Estimated by a model fitted to DFT

Within ML-predicted HSE06, magnesium on the tin site next to interstitial vanadium in cassiterite (tin dioxide) is found to have an association energy (Mg_Sn²⁻ + vanadiumᵢ³⁺ ⇌ (Mg_Sn–vanadiumᵢ)⁺, > 0 is attractive) of 3.7 eV.